lithium triniobate (LiNb3O8) (Cmcm, no. 63), Cu_Nb center
functional: ML-hybrid DFT (HSE06)
remark: further charges may be stable
(+/0) thermodynamic transition level above the valence band edge: 0.9 eV

Al3S3N (R-3m, no. 166)
functional: ML-hybrid DFT (HSE06)
ε∞: 5.3

NbScS4(001) surface (C2/m, no. 12)
functional: ML-r2SCAN+rVV10
E_surf: 0.2 J m⁻²

MnMg3Te4 (P-3m1, no. 164), K_i center, at the defect's most favorable μ limit
functional: ML-r2SCAN with HSE06 band edges
remark: further charges may be stable
formation energy with the Fermi level at midgap: 2.8 eV

nickelous carbonate (NiCO3) (Pna2_1, no. 33), (120) face
functional: ML-DFT (r2SCAN)
E_surf: 0.7 J m⁻²

ClSrRuH6 (Ibca, no. 73)
functional: ML-DFT (r2SCAN)
G-modulus: 20 GPa

Ag5(PO4)Se (P4/nmm), (101) surface, from the bulk band edges
functional: ML-hybrid DFT (HSE06)
VBM depth below vacuum: 6.0 eV

RuIn5 (R-3c)
functional: ML-DFT (r2SCAN)
bare plasma frequency ωpl: 3.9 eV

cubic antiperovskite Ca3AsN
functional: ML-hybrid DFT (HSE06)
predicted electronic band gap: 1.5 eV

Al5GaP6 (P31m, no. 157), N_P center
functional: an ML model of the study of a defect (r2SCAN+rVV10, against HSE06's band edges, with one trapped carrier's self-interaction removed)
remark: further charges may be stable
defect formation energy E_f (EF at midgap, most favorable chemical potentials): 1.3 eV

AuTlKBr7 (C2/m, no. 12)
functional: ML-r2SCAN+rVV10
effective mass of holes: 3.0 mₑ

monolayer BiOCl/Hf(0001) interface
functional: ML-r2SCAN+rVV10 with HSE06 band edges
remark: this method failed a lab check
electron barrier height: 0.3 eV

Nd4Na5C4O16F (I-4, no. 82), Mg_Nd center
functional: ML-hybrid DFT (HSE06)
remark: further charges may be stable; 4f levels left out
(0/-) thermodynamic transition level above the valence band edge: 1.0 eV

Lu4La2P3H3O6(001) surface (P-1, no. 2)
functional: ML-DFT (r2SCAN)
E_surf: 0.5 J m⁻²

GaSbS (P213), Ga and Sb on each other's sites, charge: 0
functional: ML-DFT (r2SCAN)
defect formation energy E_form of a closely spaced antisite pair: 1.7 eV

Ti2TaC3 (C2/c), (010) surface
functional: ML-RPBE
H adsorption energy (RPBE): -0.1 eV

Ta3S4 (P6_3/m, no. 176)
functional: ML-DFT (r2SCAN)
orientation-averaged linear expansion coefficient α(300 K): 8 10⁻⁶/K

monolayer HfSe2/NiAl(110) interface
functional: ML-r2SCAN+rVV10
work of separation without relaxation: 0.5 J m⁻²

CoTi4O2(10-11) surface (P6_3/mmc, no. 194)
functional: ML-DFT (r2SCAN)
work function Φ: 3.6 eV

non-crystalline strontium silicon lanthanum oxide (Sr0.53Si0.26La0.21O1.365)
functional: ML-DFT (r2SCAN)
remark: a learned potential made the glass
ΔEf: -3.3 eV per atom

Pm-3m MgPd(111) on P42/mnm GeO2(110)
functional: ML-r2SCAN+rVV10 with HSE06 band edges
remark: this method failed a lab check
electron barrier height: 0.3 eV

RbNpO5C (Pmn2_1, no. 31)
functional: ML-DFT (r2SCAN)
effective mass of holes: 27 mₑ

PdSe5(100) surface (P2/m, no. 10)
functional: ML-r2SCAN+rVV10
work function Φ: 5.2 eV

Bi3In (Pm-3m, no. 221)
functional: ML-r2SCAN+rVV10
K0: 53 GPa

I4/mcm Ba3SiO5(001) on I-42d SiO2(001), fit 3
functional: ML-r2SCAN+rVV10 with HSE06 band edges
valence band offset of Ba3SiO5 with respect to SiO2: 4.5 eV

non-crystalline aluminum silicon barium zinc oxide (Al0.39Si0.32Ba0.18Zn0.11O1.515)
functional: ML-DFT (r2SCAN)
remark: a learned potential made the glass
static dielectric constant: 8

Zr (Im-3m), Zr migration by the vacancy mechanism, path: the easiest
functional: ML-r2SCAN on a learned potential's paths
migration barrier: 0.3 eV

TlUO3Cl (P21/m)
functional: ML-hybrid DFT (HSE06)
predicted electronic band gap: 3.3 eV

Al0.0625Ga0.9375As0.5P0.5/HgZnS (Hg fraction 0.5) heterostructure on GaAs(001)
functional: ML-HSE06 + SOC
remark: this method failed a lab check
conduction band offset of Hg0.5Zn0.5S with respect to Al0.0625Ga0.9375As0.5P0.5: -1.0 eV

non-crystalline Si-Nb-Al-O (cation ratio Si:Nb:Al = 84:11:5)
functional: ML-DFT (r2SCAN)
remark: a learned potential made the glass
static dielectric constant: 4.5

FeBiGeO5 (C2/c, no. 15)
functional: ML-r2SCAN+U
effective mass of holes: 2.3 mₑ

PbH (P-3m1, no. 164)
functional: ML-r2SCAN+rVV10
G-modulus: 11 GPa